Surrogate-model predictions

GaO2H(100)/RbCaF3(100) interface by ML-r²SCAN+rVV10 => work of separation (WoS) 0.65 J m-2
Ni3Sn4(100)/LiTa3O8(110) interface by ML-r²SCAN+rVV10 (remark: this method failed a lab check: work of separation) => work of separation (WoS) 0.79 J m-2
NiAl(110)/CrSb(0001) interface by ML-r²SCAN+rVV10 => work of separation (WoS) 2.15 J m-2
HfN(100)/ScGe2(001) interface by ML-r²SCAN+rVV10 => work of separation (WoS) 2.27 J m-2
Pm-3m TmAu(111) on Fm-3m TiN(100) by ML-r²SCAN+rVV10 => work of separation (WoS) 1.67 J m-2
TaNi2(001)/Lu2Ti2O7(100) interface by ML-r²SCAN+rVV10 (remark: this method failed a lab check: work of separation) => work of separation (WoS) 1.37 J m-2
R-3m Bi2Te2S(0001) on P-3m1 BaMg2P2(0001) by ML-r²SCAN+rVV10 => work of separation (WoS) 0.58 J m-2
film of Os(0001) on InTaO4(−111) by ML-r²SCAN+rVV10 (remark: this method failed a lab check: a work of adhesion's change between two substrates) => interfacial cleavage energy 1.55 J m-2
Fm-3m CoSi2(111) on Pm-3m NdB6(111) by ML-r²SCAN+rVV10 => work of separation (WoS) 1.97 J m-2
ErAs(100)/CuSe2(101) interface by ML-r²SCAN+rVV10 => work of separation (WoS) 0.88 J m-2
Im-3m Fe(110) on I4/mmm Ba2ZnN2(101) by ML-r²SCAN+rVV10 (remark: this method failed a lab check: work of separation) => work of separation (WoS) 0.72 J m-2
Mo5Si3(110)/TiSi2(010) [Cmcm] interface by ML-r²SCAN+rVV10 => work of separation (WoS) 4.03 J m-2